Surrogate-model predictions

When a calcium-for-boron substitution complexed with a boron-on-nitrogen antisite in hexagonal BN is calculated with estimated HSE06 hybrid DFT, the association energy for Fermi level at the valence band maximum (energy released on pairing) is 4.32 eV. We ran ML-estimated HSE06 hybrid DFT on an yttrium-for-boron substitution complexed with an arsenic-on-boron antisite in cubic BAs and found that its association energy for Fermi level at the conduction band minimum (energy released on pairing) is 0.09 eV.